Estimates, from a fitted model

For each compound: ML-estimated band gap [eV]; ML-estimated bulk modulus [GPa]; ML-estimated Debye characteristic temperature [K]; ML-estimated mean atomic volume [Å³]
MgGd₄H₁₈O₁₆ (P1̄, no. 2): 5.94 60 400 8.83
NaIn₀.₇₇Sb₀.₂₃SiS₄: 2.71 27 240 23.8
K0.8Fe1.6Te0.02Se1.98: 0.58 23 180 24.1
NaIn(BrO₃)₄: 4.82 24 240 15.51
Mg₀.₄₄Nb₀.₅₆PbO₃: 3.27 110 340 13.07
CrCuTeO: 0.76 78 220 15.71
KTi₂AsO₆: 3.22 77 440 13.46
InP₀.₉Sb₀.₁: 1.12 66 290 26.2
Al0.7La1.3S3: 3.02 67 300 23.1
Hg₃Bi₁.₉₉Tl₀.₀₁S₂Cl₈: 3.26 25 140 26.5
rubidium lead fluoride: 4.65 34 200 20.8
Pb₂CoTb₂(SeO)₂: 0.71 70 180 19.66
Ca₀.₃SbTe₀.₇Ru: 0.34 90 280 21.7
Ag2CdSnO4: 2.00 110 240 14.88
SrAg₂O₂: 2.78 77 240 16.56
Hf₀.₁Ti₀.₉Se₂: 0.08 39 230 22.0
Pr₂Co₂Se₂O₃: 1.39 80 280 16.55
Nd₄V₄.₉₄Cr₀.₀₆Si₄O₂₂: 1.49 160 540 11.57
Ga₂GePbS₄.₂Se₁.₈: 2.29 35 220 24.1
Yb₂Sn₂S₇: 1.61 57 260 22.5
Hg₂GeGaH₈As: 2.76 20 190 14.32
Mg₃SiBi (R3̄, no. 148): 0.27 49 290 23.9
FePS₄: 1.70 31 270 20.8
Al2.64Co0.36O4: 4.81 230 870 9.19
NdMg₂V₃O₁₁: 2.91 90 450 12.96
NaLa1.85Tm0.15TaO6: 4.47 100 370 13.91
NaFeMo₁.₉₆W₀.₀₄Se₈ (P2/c, no. 13): 0.87 27 180 24.0
Cs2Hg3O4: 2.69 32 130 22.0
La₃AgSn₀.₅Ge₀.₅Se₇: 1.84 55 220 26.0
CaCdSiS₄: 3.55 47 290 22.6
KLiYbTmSe₄: 1.99 45 210 25.1
Ba₄InAgTe₆: 1.59 34 170 36.0